Estimates from a network trained on simulations for possibly hypothetical materials.

formula  symmetry  theory  strongest infrared line [cm-1]
monoclinic CrP₂O₆  C2/c  ML-r2SCAN+U and HSE06  1002
monoclinic ReBe₃₅O₃₆  Cm  ML-DFT-r2SCAN  711
tetragonal HfGa₂CaO₆  I4̄  ML-DFT-r2SCAN  446
triclinic MoO₃Cl  P1  ML-DFT-r2SCAN  846
triclinic Al₄Sc₂Sr₂Ba₄O₁₅  P1̄  ML-r2SCAN and HSE06  630
orthorhombic B₂SO₆  Ibam  ML-DFT-r2SCAN  1074
cubic PaCs₂I₆  Fm3̄m  ML-r2SCAN+rVV10 and r2SCAN  151
Sr3Ca2ZrMn2O10  P2/m  ML-PBEsol+U  435
triclinic CrO₃  P1̄  ML-DFT-r2SCAN  738
RbMnP  P4/nmm  ML-r2SCAN+rVV10 and HSE06  262
SrNd2CuO5  P4/mbm  ML-r2SCAN and HSE06  371
InCoTeO6  P-31c  ML-DFT-r2SCAN  560